Estimates, from a fitted model

For each compound: ML-estimated static dielectric constant; ML-estimated band gap energy [eV]; ML-estimated heat of formation [eV per atom]; ML-estimated highest optical mode frequency [wavenumbers]; ML-estimated hardness H [GPa]
ZrMgO3, 16.9 5.97 -3.52 702 10.8
P4Cu3O13, 6.8 3.20 -2.00 1240 6.4
Ba2NdNO6, 19.2 3.50 -2.53 1129 4.03
Dy2(MoO4)3, 9.8 3.49 -2.61 955 4.12
Na2CuO2, 8.8 1.73 -1.35 599 3.62
Ce2SeBr4, 10.7 2.99 -2.28 210 1.34
Rb3VSe2O2, 7.4 2.19 -1.74 867 1.34
Rb3BO3 (rubidium orthoborate) (C2/m), 7.6 4.17 -2.14 1162 1.85
PrZrTaO6, 35.2 4.16 -3.58 832 8.0
Ca4LaY3O10 (Cm), 19.0 5.54 -3.60 644 7.3
Cd3Nb2O8, 13.9 3.83 -2.20 799 4.96
Cs9DySb4, 12.3 1.03 -0.63 149 0.76
Tl2Co3S4, 19.6 1.03 -0.45 386 1.73
Rb2Cd2O3 (R-3m), 11.0 2.38 -1.33 536 2.42
Ca2CoSe2O7 (P-421m), 9.3 3.56 -1.96 836 3.41
Ba2LaPO6, 17.7 5.68 -3.34 958 5.9
CeCdPO, 23.5 1.21 -1.97 431 5.0
CsTaO3 (cesium tantalate), 127 3.86 -2.87 640 4.96
BeTeRuO6, 12.1 1.52 -1.56 873 11.8
Gd3TaO7, 24.7 4.52 -3.66 843 8.2
La2YCrO6, 21.4 3.00 -3.51 689 10.1
TiSmSbO6, 20.6 3.36 -2.87 770 7.7
BrF, 4.59 2.71 -0.58 485 0.75
KC4O2N2H3Se (P2/c), 4.83 2.97 -0.42 2935 1.66